amorphous Zn0.54Sn0.34Mg0.12O1.34 by ML-r²SCAN+rVV10 (remark: a learned potential made the glass) => formation energy per atom -1.8 eV atom⁻¹
AlCuB (space group I4/mmm) by ML-r2SCAN meta-GGA => predicted bandgap 0.0 eV
Ca6HfSe8 (space group Fm-3m) by ML-r2SCAN meta-GGA (remark: without LO-TO splitting) => top zone-centre optical mode 249 cm^-1
amorphous zirconium hafnium oxynitride (Zr0.75Hf0.25O0.959N0.694) by ML-r²SCAN with HSE06's shift (remark: a learned potential made the glass; this method failed a lab check) => predicted Tauc bandgap E_g 3.1 eV
Ca5Ni10Pt13 (space group Cm) by ML-r2SCAN meta-GGA => shear modulus μ 65 GPa
Zr4Np2AuN5 (space group P63/mmc), (10-12) face by ML-r2SCAN meta-GGA => specific surface energy 1.7 J m⁻²
SrSnMnTe3 (space group Cmcm) by ML-HSE06 hybrid DFT => ion-clamped dielectric constant 10
ordered Sn0.5Ge0.5Se (space group P21) by ML-r²SCAN+rVV10 (remark: without LO-TO splitting) => top zone-centre optical mode 220 cm^-1
amorphous In55Sn32Ti13 oxide by ML-r²SCAN+rVV10 (remark: a learned potential made the glass) => formation energy per atom -2.0 eV atom⁻¹
K2Sn2S3 (space group C2221), (101) face by ML-r2SCAN meta-GGA => ionization energy 4.1 eV
Ba3TiPd2O9 (space group C2) by ML-HSE06 hybrid DFT => predicted bandgap 2.7 eV
Co3RuB5 (space group R3m), (11-20) surface by ML-r2SCAN meta-GGA => work function φ 5.0 eV